| Formula | Symmetry | Case | Theory | Remark | Result |
|---|---|---|---|---|---|
| Nb2Cd4O9 | P-3c1 | (11-21) surface | ML-r2SCAN | - | ionization energy 6.5 eV |
| Mn2K3F7 | I4/mmm | - | ML-r2SCAN+U | - | formation energy -3.0 eV per atom |
| Ti3O3N2 | Cm | Al replacing Ti | ML-HSE06 | further charges may be stable | transition level above valence band (0/-1) 0.4 eV |
| Mg3P2(110) (Ia-3)/Si(110) (Fd-3m) heterojunction, lattice match 2 | - | - | ML-r2SCAN+rVV10 with HSE06 band edges | - | valence offset (film less substrate) -1.4 eV |
| TiCs2Te3 | C2/m | - | ML-G0W0 with spin-orbit coupling | - | predicted band gap 1.9 eV |
| Li3P(0001) (P63/mmc) on top of TiO2(112) (I41/amd) | - | - | ML-r2SCAN+rVV10 | this method failed a lab check | work of separation 0.8 J/m² |
| Pd5GaY2 | I-42d | - | ML-r2SCAN | - | plasma frequency 3.2 eV |
| Se16H16P6O8 | C2 | - | ML-r2SCAN+rVV10 | - | electron effective mass 1.6 electron masses |
| amorphous SiO2/HfO2 with an oxide layer of 75% Mo and 25% Mg | - | - | ML-r2SCAN | a learned potential made the glass; this method failed a lab check; the HfO2 is largely crystalline | threshold shift -0.25 V |
| AgNaSe | Pnma | - | ML-r2SCAN | without LO-TO splitting | highest zone-center phonon 197 cm⁻¹ |
| Si0.48Ba0.43Nb0.09O1.298N0.211 glass | - | - | ML-r2SCAN with HSE06's shift | a learned potential made the glass; this method failed a lab check | predicted Tauc gap 4.3 eV |
| CrNb3Ti4P9O40 | P-4b2 | (110) surface | ML-r2SCAN | - | surface energy 0.8 J/m² |